* monoclinic CsAuU2V2O12 (No. 7), carbon-for-oxygen substitution (C_O): ML-DFT-HSE06 (remark: further charges may be stable) (0/−) CTL above the VBM 1.91 eV
* HgAl2SiO6 (P1), Si on Al's site: ML-r²SCAN with HSE06 band edges (remark: further charges may be stable) (0/−) CTL above the VBM 3.81 eV
* Ag2InGaTe4 (I-4), Sn on In's site: ML-DD-RSH-CAM (remark: further charges may be stable) (0/−) CTL above the VBM 1.28 eV
* tetragonal ZnBeGe2As4 (No. 82), beryllium-on-germanium antisite defect (BeGe): ML-r²SCAN with HSE06 band edges (remark: further charges may be stable) (0/−) CTL above the VBM 0.02 eV
* monoclinic TlCoHfS3 (No. 11), lead-for-thallium substitution (PbTl): ML-DFT-HSE06 (remark: further charges may be stable) (0/−) CTL above the VBM 1.47 eV
* orthorhombic MgZnO2 (No. 26), copper-for-zinc substitution (CuZn): ML-DFT-HSE06 (remark: further charges may be stable) (0/−) CTL above the VBM 3.17 eV
* RaSrNBr (R-3m), N on Br's site: ML-r²SCAN with HSE06 band edges (remark: further charges may be stable) (0/−) CTL above the VBM 0.97 eV
* tetragonal CaAl2Te4 (No. 125), magnesium-for-aluminum substitution (MgAl): ML-r²SCAN+rVV10 with HSE06 band edges (remark: further charges may be stable) (0/−) CTL above the VBM 0.13 eV
* triclinic Ca2Lu3Al3C3Se2O11 (No. 2), carbon-on-oxygen antisite defect (CO): ML-DFT-HSE06 (remark: further charges may be stable) (0/−) CTL above the VBM 1.42 eV
* rhombohedral CdGaAsSe (No. 160), nitrogen-for-arsenic substitution (NAs): ML-DFT-HSE06 (remark: further charges may be stable) (0/−) CTL above the VBM 1.21 eV
* hexagonal cadmium(II) telluride (No. 186), nitrogen-for-tellurium substitution (NTe): ML-DFT-HSE06 (remark: further charges may be stable) (0/−) CTL above the VBM 0.08 eV
* monoclinic Ge2Se3S (No. 8), vacancy on the sulfur sublattice (VS): ML-DD-RSH-CAM (remark: further charges may be stable) (0/−) CTL above the VBM 2.53 eV